Estimated by a model fitted to DFT

Task: estimate the estimated r2SCAN+rVV10 result for a TiH2(101) [I4/mmm]/TaB2(10-11) [P6/mmm] junction.
Answer: work of separation 2.37 J/m²

Q: What does estimated r2SCAN+rVV10 give for Im-3m Li(110) on Fd-3m HfMo2(111)?
A: The work of separation is 2.43 J/m².

Task: estimate the estimated r2SCAN+rVV10 result for a WSi2(110) [I4/mmm]/PaIr3(110) [Pm-3m] junction.
Answer: work of separation 5.09 J/m²

Task: estimate the estimated r2SCAN+rVV10 result for an YSi2(001) [I41/amd]/PdSi(101) [Pnma] junction.
Answer: work of separation 2.11 J/m²

Q: What does estimated r2SCAN+rVV10 give for a PdCoO2(0001) [R-3m]/MgWO4(110) [P2/c] junction (remark: this method failed a lab check: work of separation)?
A: The work of separation is 1.61 J/m².

Q: What does estimated r2SCAN+rVV10 give for the interface between Ta(110) and monazite-structured LaPO4(010) (remark: this method failed a lab check: a work of adhesion's change between two substrates)?
A: The work of separation is 0.93 J/m².

Task: estimate the estimated r2SCAN+rVV10 result for a PtIn2(110) [Fm-3m]/YF3(010) [Pnma] junction (remark: this method failed a lab check: work of separation).
Answer: work of separation 0.33 J/m²

Q: What does estimated r2SCAN+rVV10 give for the interface between Hf(0001) and δ-MoN-structured MoN(10−10) (remark: this method has passed no lab check, and failed one on pairs that react)?
A: The work of separation is 4.33 J/m².